1. melt-quenched amorphous Si–As–Se–S (3 at.% Si, 23 at.% As, 38 at.% Se and 36 at.% S): an ML model of a learned potential density 3.36 g/cm³